These calculated values have been blurred a little, so none is exact

When a S vacancy beside C substituting for S in 2H-WS2 (P63/mmc) is calculated with approximate HSE06, the binding energy evaluated at the conduction band's bottom is 0.45 eV.
When a single Zr atom replacing Si with substitutional N on the O site as its nearest neighbour in α-quartz SiO2 (P3221) is calculated with approximate HSE06, the +1/0 ionization level above the VBM is 1.63 eV.
We ran approximate HSE06 on Ti migration by the interstitial mechanism in ZrSiO4 (I41/amd) (zircon-type, charge +2, unpaired electrons: 2) and found that its migration energy (along [0 0 1]) is 0.54 eV.
When Li on interstitial sites in the +1 charge state in wurtzite BeO is calculated with approximate HSE06, the kinetic barrier to long-range diffusion (within the (0 0 1) plane) is 0.86 eV.
When Be at a Ga site next to a Sn atom occupying a Ga site in zinc-blende GaAs is calculated with approximate HSE06, the binding energy in the neutral charge state is 1.6 eV.
We ran approximate HSE06 on lanthanum replacing a calcium atom in fluorite CaF2 and found that its +1/0 thermodynamic level below the CBM is 0.83 eV.
We ran approximate HSE06 on a Si vacancy beside a missing O atom in sinoite (Si2N2O) (remark: v_O–v_Si(-4) may not be converged; v_Si(-4) may not be converged; v_Si can rearrange into a lower defect) and found that its complex binding energy for total charge -4 is 1.68 eV.
When a complex of an Al atom occupying a Si site and a H interstitial in 4H-SiC is calculated with approximate HSE06, the binding energy evaluated at the valence band's top is 0.87 eV.
When a complex of a Sc_Hf substitution and yttrium replacing a hafnium atom in polar orthorhombic HfO2 is calculated with approximate HSE06 (remark: the host may rearrange around Sc_Hf–Y_Hf(+1); a lower state of Sc_Hf–Y_Hf(+1) may be missing; the host may rearrange around Sc_Hf–Y_Hf(0)), the +1/0 thermodynamic level (from VBM) is 0.02 eV.
When Zn occupying one Al site paired with a single Hf atom replacing Al at nearest-neighbour distance in sapphire (Al2O3) is calculated with approximate HSE06 (remark: Hf_Al–Zn_Al(-2) is lower with its parts further apart), the ε(-1/-2) − E_V is 7.33 eV.
When a complex of substitutional Sn on the Ga sublattice and Sn replacing a Ga atom in β-Ga2O3 is calculated with approximate HSE06, the fixed-charge binding energy (q = +2) is -0.28 eV.
We ran approximate HSE06 on a nearest-neighbor pair of zinc substituting for gallium and carbon on the gallium site in wurtzite GaN (P63mc) and found that its distance of the +1/0 level below the conduction band is 2.5 eV.
When an interstitial C atom paired with Sn at a site normally held by C at nearest-neighbour distance in cubic diamond (C) is calculated with approximate HSE06 (remark: Sn_C–C_i(+2) may not be converged; Sn_C–C_i(+1) may not be converged; at or just beyond a band edge in HSE06), the energy of the +2/+1 transition below the conduction band bottom is 5.24 eV.
When the 1NN complex of a vacancy on the In sublattice with Si substituting for Ga in InGaZnO4 (P2/m) (an ordered alloy) is calculated with approximate HSE06 (remark: Si_Ga–v_In can rearrange into a lower defect), the thermodynamic -1/-2 level above the valence band is 1.34 eV.
We ran approximate HSE06 on Li substituting for Mg adjacent to a single Li atom replacing Mg in rock-salt MgO and found that its 0/-1 charge-state transition energy above the VBM is 1.01 eV.
We ran approximate HSE06 on the 1NN complex of a single Si atom replacing Ge with the S_Ge substitutional defect in diamond-cubic Ge (Fd-3m) and found that its binding energy in the neutral charge state is 0.18 eV.
When the C_Si-V_Si pair in β-Si3N4 is calculated with approximate HSE06 (remark: the host may rearrange around C_Si–v_Si(-1); the host may rearrange around C_Si–v_Si(-2); C_Si–v_Si can rearrange into a lower defect), the transition level for -1/-2 relative to the VBM is 1.9 eV.
When a nitrogen atom occupying an oxygen site paired with strontium in place of one hafnium atom in Hf0.5Zr0.5O2 in hafnia's polar orthorhombic form, with Hf and Zr in alternate (001) planes is calculated with approximate HSE06, the energy released by the reaction N_O(+1) + Sr_Hf(-2) → N_O–Sr_Hf(-1) is 0.82 eV.
When magnesium in place of one copper atom beside chlorine at an oxygen site in Cu2O (Pn-3m) is calculated with approximate HSE06 (remark: Cl_O–Mg_Cu(0) can rearrange into a lower defect; Cl_O–Mg_Cu can rearrange into a lower defect), the binding energy with pair and constituents neutral is 1.36 eV.
We ran approximate HSE06 on diffusing N interstitials [+1] in rutile SnO2 (unpaired electrons: 2) (remark: If the spin changes on the way, to 0 unpaired electrons, the barrier in r2SCAN could be as low as 1.06 eV; If the spin changes on the way, to 0 unpaired electrons, the barrier in HSE06 could be as low as 1.03 eV) and found that its diffusion barrier (along [1 -1 0]) is 2.13 eV.
We ran approximate HSE06 on a vacancy of Sr next to interstitial H in antiferrodistortive SrTiO3 (remark: sensitive to the host's soft mode; the perfect host can distort, which the reference lacks) and found that its binding energy of the -1 complex is 0.34 eV.
We ran approximate r2SCAN on H migration by the interstitial mechanism in In2O3 (Ia-3) (bixbyite, charge +1) and found that its hopping barrier for long-range diffusion (in all three dimensions) is 0.8 eV.
We ran approximate HSE06 on Li on the Al site paired with substitutional Mg on the Al sublattice in wurtzite AlN and found that its ε(-1/-2) − E_V is 1.76 eV.
We ran approximate HSE06 on substitutional P on the Te site in the first coordination shell of substitutional P on the Te site in cubic CdTe (remark: a lower state of P_Te–P_Te(+1) may be missing) and found that its thermodynamic +1/-2 level above the valence band is 0.64 eV.
We ran approximate HSE06 on a nearest-neighbor pair of a vacant O site and F at an O site in HfSiO4 (I41/amd) and found that its -1/-2 level, VBM-referenced is 6.97 eV.
When sulfur substituting for silicon paired with a silicon vacancy in diamond cubic Si is calculated with approximate HSE06, the binding energy associated with S_Si(+1) + v_Si(0) → S_Si–v_Si(+1) is 2.29 eV.